Estimates for ideal, clean interfaces

estimated r2SCAN+rVV10 predicts that Hf2S(0001) on top of SrAg5(10-10) has a work of interfacial separation of 2.7 J/m2.
estimated r2SCAN+rVV10 gives SrAg5(0001) on top of MgBe2N2(0001) (remark: this method failed a lab check: work of separation) a work of interfacial separation of 0.9 J/m2.
estimated r2SCAN+rVV10 predicts that BaPbO3(121) on top of Ge3N4(10-10) has a work of interfacial separation of 2 J/m2.
estimated r2SCAN+rVV10 gives Hf(10-10) on top of ZrS2(0001) (remark: this method failed a lab check: work of separation) a work of interfacial separation of 2.2 J/m2.
estimated r2SCAN+rVV10 gives PbI2(0001) on top of Sr3P2O8(0001) a work of interfacial separation of 0.2 J/m2.
estimated r2SCAN+rVV10 gives Sb2Se3(101) on top of orthorhombic CsPbBr3(010) a work of interfacial separation of 0.2 J/m2.
estimated r2SCAN+rVV10 gives the AgMg(110)/TiAl-terminated Ti3AlN(001) (antiperovskite type) interface (remark: this method has passed no lab check, and failed one on pairs that react) a work of separation (WoS) of 2.1 J/m2.
estimated r2SCAN+rVV10 gives I4/mcm Pt3Ge(211) on P63/mmc Re(0001) a work of interfacial separation of 4.4 J/m2.
estimated r2SCAN+rVV10 gives Pm-3m YbIn(100) on C2/c LaNbO4(110) (remark: this method failed a lab check: work of separation) a work of interfacial separation of 1.1 J/m2.
estimated r2SCAN+rVV10 predicts that hexagonal Co(0001) on top of Nb2B3(111) has a work of interfacial separation of 3.9 J/m2.
estimated r2SCAN+rVV10 gives SrPd5(10-10) on top of Co2FeAl(111) a work of interfacial separation of 3.7 J/m2.
estimated r2SCAN+rVV10 predicts that LiGa(110) on top of HoMg(110) has a work of interfacial separation of 1.8 J/m2.
estimated r2SCAN+rVV10 gives Pt3Si(110) on top of Ti2O(10-10) a work of interfacial separation of 5.3 J/m2.
estimated r2SCAN+rVV10 predicts that P6/mmm LaGa2(0001) on R-3m RbTbSe2(0001) (remark: this method failed a lab check: work of separation) has a work of interfacial separation of 0.7 J/m2.
estimated r2SCAN+rVV10 predicts that TiN(100) on top of NdSb(100) has a work of interfacial separation of 0.9 J/m2.
estimated r2SCAN+rVV10 predicts that Nb(110) on top of AgGaSe2(103) (remark: this method failed a lab check: work of separation) has a work of interfacial separation of 2.7 J/m2.
estimated r2SCAN+rVV10 gives PbF2(111) on top of CaSe(100) a work of interfacial separation of 0.7 J/m2.
estimated r2SCAN+rVV10 predicts that TiC(100) on top of LuIr2(110) has a work of interfacial separation of 3.1 J/m2.
estimated r2SCAN+rVV10 gives NiSi(001) on top of cubic CdSe(110) (remark: this method failed a lab check: work of separation) a work of interfacial separation of 1 J/m2.
estimated r2SCAN+rVV10 gives Hf3Ge2(100) on top of Ba2OTe(001) (remark: this method failed a lab check: work of separation) a work of interfacial separation of 1.1 J/m2.
estimated r2SCAN+rVV10 gives Tl(0001) on top of Nb5Se4(110) a work of interfacial separation of 0.8 J/m2.
estimated r2SCAN+rVV10 gives Ti2AlN(0001) on top of Ru(10-10) a work of interfacial separation of 6.3 J/m2.
estimated r2SCAN+rVV10 predicts that ScSe(100) on top of CaTiO3(010) (remark: this method failed a lab check: work of separation) has a work of interfacial separation of 2.1 J/m2.
estimated r2SCAN+rVV10 predicts that Im-3m Cr(100) on I-4 Ni3P(110) has a work of interfacial separation of 3.8 J/m2.